Output of a DFT surrogate (not simulated directly)

ML-r²SCAN, without spin-orbit coupling, over all directions run on CaCo4O7 (Pnc2) finished: m_e* = 2.55 m_e
ML-DFT (r2SCAN) run on Li6NiO4 (Fd-3m) finished: E_form = -1.78 eV atom⁻¹